Approximate values: calculated results with some random noise added.

Evaluating the electron barrier for a NbSi$_2$/4H-SiC (000-1) Schottky contact (remark: this method failed its lab check) with approximate r²SCAN with HSE06 band edges gives about 1.2 eV.
If you need the electron barrier for a film of Gd$_2$BiO$_2$ (101) on Na$_2$Se (110) (remark: this method failed a lab check: a barrier's change between two metals on one substrate; 4f levels left out), approximate r²SCAN+rVV10 with HSE06 band edges gives 0.69 eV.
Turning to a film of V$_6$Si$_5$ (010) on hexagonal CdSe (11-20) (remark: this method failed a lab check: a barrier's change between two metals on one substrate), the approximate r²SCAN+rVV10 with HSE06 band edges electron barrier amounts to about 0.43 eV.
Approximate r²SCAN with HSE06 band edges | a CuGa$_2$/4H-SiC (0001) Schottky contact (remark: this method failed its lab check) | electron barrier | about 1.33 eV
Question: For a film of In (101) on AgCu$_2$PS$_4$ (010) (remark: this method failed a lab check: a barrier's change between two metals on one substrate), what is the electron barrier in approximate r²SCAN+rVV10 with HSE06 band edges? Answer: about 1.02 eV.
The approximate r²SCAN+rVV10 with HSE06 band edges result for the electron barrier of a film of Au (111) on TiO$_2$ (110) (rutile structure) is 1.03 eV.
Within the approximate r²SCAN with HSE06 band edges approximation, the electron barrier for a CoAl/4H-SiC (0001) Schottky contact (remark: this method failed its lab check) takes the value about 1.8 eV.
In the case of an amorphous Hf$_{0.6}$Ti$_{0.4}$O$_{1.45}$N$_{0.36}$/GaN stack (remark: a learned potential made the glass; this method failed a lab check: barrier for electrons), the electron barrier from approximate r²SCAN with hybrid band edges is about 1.0 eV.
The electron barrier obtained with approximate r²SCAN+rVV10 with HSE06 band edges for a film of Pd (111) on Zr-terminated SrZrO$_3$ (101) (orthorhombic perovskite type) is about 3.0 eV.
At the approximate r²SCAN+rVV10 with HSE06 band edges level, the electron barrier for a film of Ir (111) on NaCl (001) (rock salt type) is 3.56 eV.
In this work, the electron barrier for a film of CuAl$_2$ (110) on As$_2$Se$_3$ (010) (remark: this method failed a lab check: a barrier's change between two metals on one substrate) at the approximate r²SCAN+rVV10 with HSE06 band edges level is about 1.46 eV.
Applied to the Ti (11-20)/α-In$_2$Se$_3$ monolayer (octahedral In down) contact (remark: the sheet didn't stay whole; this method failed a lab check: a barrier's change between two contacts, against spectra), approximate r²SCAN+rVV10 with HSE06 band edges gives the electron barrier as about -0.4 eV.
Approximate r²SCAN with HSE06 band edges electron barrier for a NiSi$_2$/InAs (001) Schottky contact (remark: this method failed a lab check: a barrier's change between two contacts on one III–V crystal; this method failed a lab check: a barrier's change between two nitrides or other such compounds on Si or Ge): about -0.5 eV.
Approximate r²SCAN with HSE06 band edges | NiSi2 on Si(001), with segregated Ir (remark: this method failed its lab check) | electron barrier | 0.22 eV
